Estimates from a network trained on simulations for materials that may not exist (not first-principles results).

We ran ML-r²SCAN+rVV10 on a (102) slab of copper zinc zirconium sulfide Cu2ZnZrS4 in I-42m and found that its ionization potential is 5.40 eV.

When a (100) slab of K2S·5H2O in Cmcm is calculated with ML-DFT (r2SCAN), the ionization potential is 4.29 eV.

When P63/mmc Ti2AlC(0001) on Fd-3m Ge(100) is calculated with ML-r²SCAN+rVV10 with HSE06 band edges (remark: this method failed a lab check), the electron barrier is 0.58 eV.

We ran ML-r²SCAN+rVV10 on a film of rhombohedral CdCl2 (0001) on hexagonal MoTe2 (0001) (remark: this method failed a lab check) and found that its work of separation is 0.23 J/m².